film of VRh₃ on 4H-SiC(0001) / ML-r2SCAN with HSE06 band edges (remark: this method failed a lab check) / n-type barrier height 1.77 eV
P-3m1 NiTe2(0001) on R-3c Ga2O3(01-12) / ML-r2SCAN+rVV10 with HSE06 band edges (remark: this method failed a lab check) / n-type barrier height 1.61 eV
AgBiS₂ (R3̄m), Pb-on-Bi substitution (PbBi), in the growth that favours it most / ML-r2SCAN with HSE06 band edges (remark: further charges may be stable) / defect formation energy at mid-gap -0.04 eV
(101)-oriented Rb₂Na₂TiSe₄ surface (P1̄) / ML-r²SCAN / IP 4.32 eV